Machine-learning estimates, not calculations

- C1 Si1 (F-43m, #216), interstitial P diffusion, 3C, q = 0: surrogate r2SCAN migration barrier 1.58 eV
- θ-Al2O3 (C2/m), interstitial Fe next to interstitial N: ML-predicted HSE06 (remark: shallow levels aren't counted) transition level above valence band (+2/+1) 1.54 eV
- monoclinic HfO2 (P2_1/c, #14), O monovacancy adjacent to a N dopant on an O site: surrogate HSE06 (remark: shallow levels aren't counted) transition level above valence band (0/-1) 4.38 eV